A fitted model's guesses for possibly hypothetical materials (not first-principles results):

ML-HSE06 run on AgCd2GaS4 [I-42m], Ni on Ag's site (remark: further charges may be stable) finished: (1+/0) charge transition level above the VBM = 1.2 eV
ML-r2SCAN run on Pr3Mn2Ge5H5Rh5 [P4/nmm] (remark: 4f levels left out) finished: predicted electronic band gap = 0.0 eV
ML-r2SCAN+rVV10 run on Li(110) bonded to ZnAl2O4(001) (spinel structure) (remark: this method failed a lab check) finished: work of separation W_sep = 1.3 J/m²
ML-r2SCAN+rVV10 with HSE06 band edges run on orthorhombic BaTiO3(100) with a Zn2SnO4(001) [spinel (100)] overlayer finished: barrier height for holes going from Zn2SnO4 to BaTiO3 = 0.2 eV
ML-r2SCAN+rVV10 run on AcMg3Bi3 (110) [P1] finished: E_surf = 0.6 J/m²
ML-r2SCAN run on a-ZrO2–SiO2–Ta2O5 (83.9 mol% ZrO2, 12.4 mol% SiO2, 3.6 mol% Ta2O5) (remark: a learned potential made the glass) finished: static k value = 21
ML-r2SCAN with HSE06 band edges run on La3Tm3RuW7S25 [Pm], N_S center, in the growth that favours it most (remark: further charges may be stable) finished: formation energy with the Fermi level at midgap = 1.5 eV
ML-r2SCAN run on Ba4ZrN4 [P1] finished: isotropic average of the lattice thermal conductivity tensor at 300 K without isotopic disorder (phonon Boltzmann equation, r2SCAN meta-GGA) = 1.0 W m⁻¹ K⁻¹
ML-r2SCAN run on TlC2N7O6 [P-1] (remark: without LO-TO splitting) finished: ω_max(Γ) = 1844 cm^-1
ML-HSE06 run on MnGaTaO6 [P4_2nm] finished: electronic part of the relative permittivity (εel) = 5.5
ML-r2SCAN+rVV10 run on CuPd(110) bonded to Hf-terminated SrHfO3(010) (orthorhombic perovskite structure) (remark: this method failed a lab check) finished: work of separation W_sep = 1.4 J/m²
ML-r2SCAN run on Zr5AuBi3 (0001) [P6_3/mcm] finished: WF = 3.4 eV
ML-r2SCAN run on Be5BO5N [P3m1] finished: hole effective mass mh* = 2.0 m_0
ML-r2SCAN run on Rh3Al2Ge2 [R-3m] finished: plasma frequency ωp = 4.8 eV
ML-BEEF-vdW, on RPBE's structures run on InGa2Ge3 (011) [Amm2] finished: energy of adsorption Ead of oxygen at the BEEF-vdW level = 0.1 eV
ML-r2SCAN+rVV10 run on CaSe(100) covered by GaSb(110) (remark: this method failed a lab check) finished: work of separation W_sep = 0.3 J/m²
ML-HSE06 + spin-orbit coupling run on Zn0.6875Cd0.3125S/Al0.4375Ga0.5625As on Ge(110) (remark: this method failed a lab check) finished: barrier height for electrons going from Zn0.6875Cd0.3125S to Al0.4375Ga0.5625As = 0.6 eV
ML-HSE06 + spin-orbit coupling run on AlAs/Zn0.6875Cd0.3125S0.375Se0.625 heterostructure grown on GaSb(001) (remark: this method failed a lab check) finished: barrier height for holes going from AlAs to Zn0.6875Cd0.3125S0.375Se0.625 = 0.6 eV
ML-r2SCAN run on Mg3IrPt2 [P-3m1] finished: formation energy = -0.7 eV/atom
ML-r2SCAN+rVV10 run on Na2CeUSe4 [P2/m] finished: formation energy = -1.8 eV/atom
ML-r2SCAN run on Mn6In4Ag2Se3S10 [R3] finished: shear modulus = 17 GPa
ML-r2SCAN run on YbPt2Si2 (103) [I4/mmm] finished: WF = 4.2 eV
ML-HSE06 + spin-orbit coupling run on AlSb/In0.3125Al0.6875As0.875Sb0.125 heterostructure grown on In0.5Ga0.5P0.5Sb0.5(001) (remark: this method failed a lab check) finished: barrier height for electrons going from AlSb to In0.3125Al0.6875As0.875Sb0.125 = -0.4 eV
ML-r2SCAN run on SrAgZn2Sn [Imm2], V_Zn× center, Zn-rich finished: formation energy E_f = 0.8 eV